Rough figures, taken from calculations and perturbed at random

Crystal, Space group, Case, Theory, Remark, "Binding energy Eb (Fermi level at the valence band maximum, energy released on pairing) [eV]"
zinc-blende SiGe, "F-43m, #216", "complex of F in an interstitial position and a vacant Ge site (F_i–Vac_Ge), an ordered alloy", approximate HSE06, v_Ge–F_i(+1) can rearrange into a lower defect; v_Ge–F_i can rearrange into a lower defect; v_Ge(0) can rearrange into a lower defect; F_i(+1) can rearrange into a lower defect; F_i can rearrange into a lower defect, 2.45